Properties predicted by machine learning for known or invented materials (not simulated directly).

CuV$_3$(PO$_4$)$_6$ [P2$_1$, #4] was studied in ML-DFT (r2SCAN), where its predicted band gap equals 0.8 eV.
RbAcTiS$_4$ [P2$_1$/m, #11] (at 300 K) was studied in ML-r²SCAN+rVV10, where its isotopically pure lattice thermal conductivity equals 0.7 W/(m K).
Within ML-HSE06 + SOC, the In$_{0.25}$Al$_{0.625}$Ga$_{0.125}$Sb/AlSb heterojunction, coherently strained to (001)-oriented InP$_{0.5625}$Sb$_{0.4375}$ (remark: this method failed a lab check) is found to have an electron barrier from the first layer into the second of 0.0 eV.
Within ML-r²SCAN+rVV10, the (100) facet of RbEuPO$_3$ [P2$_1$/c, #14] is found to have an ionization potential of 1.3 eV.